# Properties predicted by machine learning for known or invented materials (not simulated directly)

With ML-r2SCAN+rVV10 with HSE06 band edges, we obtain for single-layer GaS on a HfN (100) electrode (remark: this method failed a lab check) an electron barrier of 0.57 eV.

Calculations on single-layer arsenene on a Mo (111) electrode with ML-r2SCAN+rVV10 with HSE06 band edges (remark: this method failed a lab check) yield an electron barrier of 1.10 eV.

With ML-r2SCAN+rVV10 with HSE06 band edges, we obtain for single-layer MoTe₂ on a Bi (011̄2) electrode (remark: this method failed a lab check) an electron barrier of 0.51 eV.

With ML-r2SCAN+rVV10 with HSE06 band edges, we obtain for monolayer Sb2Te3 on Os(10-10) (remark: this method failed a lab check) an electron barrier of -0.06 eV.

With ML-r2SCAN+rVV10 with HSE06 band edges, we obtain for single-layer PtS₂ on a Ti (0001) electrode (remark: this method failed a lab check) an electron barrier of 1.95 eV.

With ML-r2SCAN+rVV10 with HSE06 band edges, we obtain for single-layer PbI₂ on a Ti₂CCl₂ electrode (remark: this method failed a lab check) an electron barrier of 0.56 eV.

Calculations on single-layer ZrSe₂ on a TiN (110) electrode with ML-r2SCAN+rVV10 with HSE06 band edges (remark: this method failed a lab check) yield an electron barrier of 0.21 eV.

Calculations on monolayer BiOCl on Ca2N with ML-r2SCAN+rVV10 with HSE06 band edges (remark: this method failed a lab check) yield an electron barrier of -0.35 eV.

Calculations on single-layer ZrSe₂ on a TiN (100) electrode with ML-r2SCAN+rVV10 with HSE06 band edges (remark: this method failed a lab check) yield an electron barrier of 0.18 eV.

Calculations on single-layer PbI₂ on an Os (0001) electrode with ML-r2SCAN+rVV10 with HSE06 band edges (remark: this method failed a lab check) yield an electron barrier of 0.24 eV.

With ML-r2SCAN+rVV10 with HSE06 band edges, we obtain for single-layer WSSe (S side down) on an Ir (110) electrode (remark: this method failed a lab check) an electron barrier of 0.78 eV.

With ML-r2SCAN+rVV10 with HSE06 band edges, we obtain for monolayer Bi2Se3 on VTe2 (remark: this method failed a lab check) an electron barrier of -0.43 eV.